* CsLuS2 (R-3m), at 300 K: ML-r²SCAN+rVV10 isotopically pure lattice thermal conductivity 4.4 W/(m K)